Estimated by a model fitted to DFT

compound & space group & system & method & remark & result \\
\hline
polar orthorhombic HfO2 & - & Lu on Hf's site next to a vacancy of O & ML-HSE06 & - & binding energy (positive if they attract) (Fermi level at the host's own trapped hole's level) 0.36 eV \\
4H-SiC & - & As on C's site next to Y on Si's site & ML-HSE06 & shallow levels aren't counted & transition level above valence band (+1/0) 0.56 eV \\
beta-Si3N4 & - & complex of Be substituting for Si and a vacancy left by a missing Si atom at nearest-neighbour separation & ML-HSE06 & shallow levels aren't counted & thermodynamic -1/-2 level above the valence band 1.68 eV \\
monoclinic ZrO2 & - & C_Zr-Sn_Zr pair & ML-HSE06 & - & pair binding energy at total charge +2 0.6 eV \\
SnO2 & - & Sn-site Fe with an adjacent Sn vacancy carrying total charge -4, rutile & ML-predicted HSE06 & - & kinetic barrier to long-range diffusion 2.49 eV \\
C-type Y2O3 & - & B on Y's site next to interstitial H & ML-HSE06 & - & binding energy (positive if they attract) (B_Y(-2) + H_i(-1) → B_Y–H_i(-3)) 0.27 eV \\
HfZrO4 & Pc & complex of As substituting for Zr and a Ga_Hf substitution, an ordered alloy & surrogate HSE06 & shallow levels aren't counted & transition level above valence band (-2/-4) 4.86 eV \\
wurtzite GaN & P63mc & In on the Ga site next to a missing N atom & ML-estimated HSE06 & - & binding energy (positive if they attract) (In_Ga(0) + v_N(+3) → In_Ga–v_N(+3)) 0.08 eV \\